Estimated by a model fitted to DFT

Co2AlSi2 (01-11) on top of PbClF (001) was studied in surrogate r²SCAN+rVV10 (remark: this method failed a lab check: work of separation), where its work of interfacial separation equals 0.43 J/m².
Within surrogate r²SCAN+rVV10, LaCuOSe (101) on top of CaS (100) is found to have a work of interfacial separation of 0.8 J/m².
Pnma Ir2Si(010) on P6/mmm ZrB2(10-11) was studied in surrogate r²SCAN+rVV10, where its work of interfacial separation equals 4.34 J/m².
Within surrogate r²SCAN+rVV10, the O-terminated PdCoO2 (0001) (delafossite type)/Zn (0001) interface (remark: this method has passed no lab check, and failed one on pairs that react) is found to have a work of separation (WoS) of 2.86 J/m².
Fm-3m ZrC(100) on P6/mmm SrAg5(10-10) was studied in surrogate r²SCAN+rVV10, where its work of interfacial separation equals 1.36 J/m².
Within surrogate r²SCAN+rVV10, Sr (10-10) on top of CaCd2Sb2 (01-11) (remark: this method failed a lab check: work of separation) is found to have a work of interfacial separation of 1.43 J/m².
Within surrogate r²SCAN+rVV10, Ni3Sn4 (001) on top of Ni2Ge (001) is found to have a work of interfacial separation of 2.87 J/m².
Within surrogate r²SCAN+rVV10, SiO2 (100) (P41212) on top of SrHCl (001) is found to have a work of interfacial separation of 1.04 J/m².